# Output of a DFT surrogate

tetragonal ZnBeSe2 (#115), (110) slab, from the bulk band edges
functional: ML-HSE06
ionization energy: 6.25 eV

trigonal Mg2CoCl6 (#164)
functional: ML-r2SCAN+U+rVV10
shear modulus: 14.4 GPa

Hf(0001)/monolayer SnSe
functional: ML-r2SCAN+rVV10
unrelaxed work of separation: 4.06 J/m²

Se dissolved in Cu at 650 K
functional: ML-r2SCAN
free energy of segregation to grain boundaries: -0.81 eV

monoclinic MgMnWO6 (#14)
functional: ML-r2SCAN+U
estimated band gap: 2.06 eV

Au5Zr3 (Cmmm), Au migration by the vacancy mechanism, path: the easiest
functional: ML-r2SCAN on a learned potential's paths
migration barrier: 0.70 eV

monoclinic MgCdZn2S4 (#7)
functional: ML-r2SCAN
electronic permittivity by r2SCAN: 4.93

orthorhombic Ca3Ru (#63)
functional: ML-r2SCAN
estimated band gap: 0.00 eV

trigonal KCuSe2 (#147)
functional: ML-r2SCAN
electronic permittivity: 8.4

Immm Sr2PdO3(001) on I4/mmm Ba2SnO4(001)
functional: ML-r2SCAN+rVV10 with HSE06 band edges
valence offset (film less substrate): 1.08 eV

Sr2CoGe3 (Fmmm)
functional: ML-r2SCAN
plasma frequency: 2.00 eV

monolayer ZrNCl on Pt(100)
functional: ML-r2SCAN+rVV10 with HSE06 band edges
remark: this method failed a lab check
electron barrier: 0.51 eV

monoclinic Zn3Fe2Sn4 (#12)
functional: ML-r2SCAN
plasma frequency: 3.25 eV

cubic Sc2Si2O7 (#227)
functional: ML-r2SCAN
static dielectric constant: 21.3

orthorhombic Ac3PdN (#62)
functional: ML-r2SCAN
plasma frequency: 2.18 eV

MgCu2 contact on α-Ga2O3(11-20)
functional: ML-r2SCAN with HSE06 band edges
remark: this method failed a lab check
electron barrier: 0.65 eV

hexagonal La3CuS5 (#193), neutral S vacancy, S-rich growth conditions
functional: ML-r2SCAN+rVV10
formation energy: 3.41 eV

Ca2TaO5 (Pnma), (121) surface, from the bulk band edges
functional: ML-HSE06
ionization energy: 7.28 eV

orthorhombic V2Co3Ge (#63), (100) slab
functional: ML-r2SCAN
work function: 4.38 eV

orthorhombic MgAl3As3Se (#31), (010) slab
functional: ML-r2SCAN
ionization energy: 5.36 eV

In0.3125Al0.25Ga0.4375As/In0.75Al0.25As0.5P0.5 on AlAs0.6875Sb0.3125(001)
functional: ML-HSE06+SOC
remark: this method failed a lab check
electron barrier from the first layer into the second: 0.05 eV

amorphous 66.7B2O3·33.3TeO2
functional: ML-r2SCAN+rVV10
remark: a learned potential made the glass
Young's modulus: 37.6 GPa

orthorhombic GeSe(100)/InSe(0001) (P6_3/mmc) heterointerface
functional: ML-r2SCAN+rVV10 with HSE06 band edges
valence offset (film less substrate): 0.78 eV

monoclinic ZnSnGe2N4 (#13), Ge-on-Zn antisite
functional: ML-HSE06
remark: further charges may be stable
transition level above valence band (+1/0): 1.38 eV